Machine-learning estimates, not calculations

compound & theory & remark & separation work [J/m²] \\
\hline
TaP(103)/LaSn$_3$(110) & ML-predicted r2SCAN+rVV10 & - & 1.56 \\
LiZn(100)/Hf$_2$Si(001) & ML-predicted r2SCAN+rVV10 & - & 2.65 \\
Ru$_2$Si(010)/Se(10-10) & ML-predicted r2SCAN+rVV10 & this method failed a lab check: work of separation & 2.31 \\
CoSi$_2$(111)/CaSO$_4$(001) & ML-predicted r2SCAN+rVV10 & this method failed a lab check: work of separation & 0.39 \\